Surrogate-model predictions

Q: What does ML-predicted HSE06 give for the +1 state of Cr interstitial in zinc-blende ZnSe?
A: The activation energy for migration is 0.51 eV.

Task: estimate the surrogate HSE06 result for a P vacancy paired with an extra, interstitial Ni atom in zinc-blende InP.
Answer: charge-neutral pair binding energy 1.02 eV

Q: What does surrogate HSE06 hybrid DFT give for vanadium (V, which isn't a vacancy) on C's site next to a vacancy of Si in 3C-SiC (F-43m)?
A: The binding energy for EF at the VBM (> 0 is attractive) is 3.53 eV.

Q: What does ML-estimated HSE06 give for N on the S sublattice with the Y_W substitutional defect as its nearest neighbour in tungstenite (WS2) (P63/mmc) (remark: shallow levels aren't counted)?
A: The energy of the -2/-3 transition above the valence band top is 1.4 eV.

Q: What does ML-estimated HSE06 give for a nearest-neighbor pair of Na substituting for Hf and Ge substituting for Si in hafnon (HfSiO4) (remark: shallow levels aren't counted)?
A: The transition level above valence band (+2/+1) is 0.03 eV.

Q: What does surrogate r2SCAN give for interstitial Fe atoms with charge +2 in HfO2 (Pca21) (polar orthorhombic)?
A: The long-range migration barrier is 2.82 eV.

Task: estimate the ML-HSE06 result for substitutional W on the Hf sublattice next to interstitial N in HfZrO4 (Pc) (an ordered alloy) (remark: shallow levels aren't counted).
Answer: +1/0 ionization level above the VBM 3.41 eV

Q: What does surrogate HSE06 give for Cl on O's site next to interstitial O in c-In2O3 (remark: shallow levels aren't counted)?
A: The transition level above valence band (+1/-1) is 1.83 eV.